Nb6C5 (021)/Si3Ge (110) [diamond structure (100)] by ML-r2SCAN+rVV10 (remark: this method failed a lab check) → interfacial work of separation 2.8 J m⁻²
SrCN2 (11-20)/LiZnN (110) by ML-r2SCAN+rVV10 (remark: this method failed a lab check) → interfacial work of separation 1.0 J m⁻²
Pnma Sb2S3(100) on P63/mmc Ti2InN(0001), fit 2 by ML-r2SCAN+rVV10 (remark: this method failed a lab check) → interfacial work of separation 3.5 J m⁻²
ZrB2 (10-11)/SrS (100) by ML-r2SCAN+rVV10 (remark: this method failed a lab check) → interfacial work of separation 0.9 J m⁻²
Ti5Si4 (001)/NbAs (001) by ML-r2SCAN+rVV10 (remark: this method failed a lab check) → interfacial work of separation 4.2 J m⁻²
β-Co (111)/fluorite-type PbO2 (110), coincidence cell 2 by ML-r2SCAN+rVV10 (remark: this method failed a lab check) → interfacial work of separation 3.0 J m⁻²
Fm-3m VN(100) on Fd-3m Ca2Ta2O7(110) by ML-r2SCAN+rVV10 (remark: this method failed a lab check) → interfacial work of separation 0.9 J m⁻²
monoclinic MoO2 (10-1)/Ti2AlC (0001) by ML-r2SCAN+rVV10 (remark: this method failed a lab check) → interfacial work of separation 4.5 J m⁻²
ZrGe (110)/Gd3BiO3 (20-1) by ML-r2SCAN+rVV10 (remark: this method failed a lab check) → interfacial work of separation 1.5 J m⁻²
PdS2 (001)/YB6 (111) by ML-r2SCAN+rVV10 (remark: this method failed a lab check) → interfacial work of separation 0.7 J m⁻²
PdCoO2 (0001)/InP (111)A, coincidence cell 2 by ML-r2SCAN+rVV10 (remark: this method failed a lab check) → interfacial work of separation 3.5 J m⁻²
LuS (100)/Al (100) by ML-r2SCAN+rVV10 (remark: this method failed a lab check) → interfacial work of separation 1.4 J m⁻²
Im-3m Li(110) on Fm-3m Ir(111) by ML-r2SCAN+rVV10 (remark: this method failed a lab check) → interfacial work of separation 3.2 J m⁻²
Li (110)/Pb2ZrTiO6 (110) [perovskite (100)] by ML-r2SCAN+rVV10 (remark: this method failed a lab check) → interfacial work of separation 1.9 J m⁻²
Hf2Si (001)/ZrN (100) by ML-r2SCAN+rVV10 (remark: this method failed a lab check) → interfacial work of separation 3.1 J m⁻²
IrO2 (100)/AlN (0001)A by ML-r2SCAN+rVV10 (remark: this method failed a lab check) → interfacial work of separation 4.4 J m⁻²